Bi2CdGeS6 (R3, #146) was studied in ML-r²SCAN+rVV10, where its electron effective mass equals 0.80 m₀. Bi2Rb (Pmm2, #25) was studied in ML-DFT-HSE06, where its estimated VBM–CBM gap equals 0.00 eV. a film of hexagonal NiSb(10-10) on orthorhombic Si2N2O(110) was studied in ML-r²SCAN+rVV10 with HSE06 band edges (remark: this method failed a lab check), where its n-type Schottky barrier height equals 4.38 eV. amorphous Al0.8Si0.2O1.6 on Si3Ge was studied in ML-r²SCAN with hybrid band edges (remark: a learned potential made the glass; this method failed a lab check), where its conduction band offset (barrier for electrons) equals 2.10 eV. Within an ML model of a dielectric-dependent hybrid+SOC, the SrZrO3/LaAl0.5Lu0.5O3 heterojunction (substrate: SrGeO3(001)) (remark: this method failed a lab check) is found to have a conduction band offset Ec(LaAl0.5Lu0.5O3) − Ec(SrZrO3) of 1.30 eV. The (01-12) face of In3Se2 (R32, #155) was studied in ML-DFT-r2SCAN, where its surface energy per unit area equals 0.24 J m⁻². Within ML-r²SCAN with HSE06 band edges, the AlN(0001)/CrB interface (remark: this method failed a lab check) is found to have an n-type Schottky barrier height of 2.72 eV. non-crystalline La0.41Ta0.33Na0.26O1.57 was studied in ML-r²SCAN with HSE06's shift (remark: a learned potential made the glass; this method failed a lab check), where its estimated Tauc gap energy ET equals 5.14 eV.